Surrogate-model predictions for real and hypothetical materials (not calculations)

Ga<sub>10</sub>Ge<sub>5</sub>As<sub>53</sub>Te<sub>32</sub> glass (at.%) / an ML model of a learned potential / ρ<sub>mass</sub>: 5.1 g/cm³
strontium europium germanide (SrEu<sub>2</sub>Ge) (Cmcm) / ML-r²SCAN+rVV10 / modulus of rigidity (G): 16 GPa
CsMg(CO<sub>3</sub>)F (P-6m2) / ML-DFT-r2SCAN / effective mass of holes: 4 m_0
Na<sub>2</sub>Mg<sub>2</sub>OS<sub>2</sub> (I4/mmm) / ML-r²SCAN+rVV10 / compression modulus: 65 GPa
Si<sub>0.7</sub>Ba<sub>0.3</sub>O<sub>1.03</sub>N<sub>0.44</sub> on top of 4H-SiC / ML-r²SCAN with hybrid band edges (remark: a learned potential made the glass; this method failed a lab check) / CBM of Si<sub>0.7</sub>Ba<sub>0.3</sub>O<sub>1.03</sub>N<sub>0.44</sub> relative to 4H-SiC: 1.7 eV
SiS<sub>2</sub> (silicon(IV) sulfide) (P2<sub>1</sub>/c), Al substitutional on Si / ML-DFT-HSE06 (remark: further charges may be stable) / (-/0) thermodynamic transition level above the valence band edge: 0.8 eV
Hf<sub>0.9</sub>Mg<sub>0.1</sub>O<sub>0.76</sub>N<sub>0.76</sub> glass / ML-r²SCAN+rVV10 (remark: a learned potential made the glass) / Young's modulus: 163 GPa
indium zirconium nitride (In<sub>2</sub>Zr<sub>5</sub>N<sub>3</sub>) (R-3m), (10-14) slab / ML-DFT-r2SCAN / electron work function: 3.4 eV